Estimates only: a machine-learned model predicted what each named method would give, and no value below is a calculation or measurement. Some random noise has been added.

The segregation energy (best interface site versus semiconductor bulk, negative values favour pile-up) obtained with surrogate r2SCAN for one B atom in place of a host Ge atom at the junction of Ir2Si and Ge(111) (remark: an idealized interface) is -0.6 eV.
Surrogate HSE06 | the Al interstitial held at the vacancy-centred P3V cluster in Si | interstitial binding energy (relative to the existing neutral cluster and a distant neutral interstitial, positive if bound) | about 5.1 eV
The surrogate r2SCAN functional places the relaxed interfacial work of separation for AgMg(110) on ilmenite-type ZnTiO3(0001) with 11.3 atoms/nm² of O where the two meet (remark: not checked against measurements) at 0.7 J/m².
With exchange and correlation described by surrogate HSE06, the binding energy (separated minus paired, all defects neutral) for one Y atom in place of a host Ge atom immediately neighbouring Hf on the Ge sublattice in SiGe is 2.3 eV.
The predicted pairwise binding energy for a single vanadium interstitial and the N_O substitutional defect on neighbouring sites in SnO2 (P42/mnm) (remark: all defects neutral), using surrogate HSE06, is 3.4 eV.
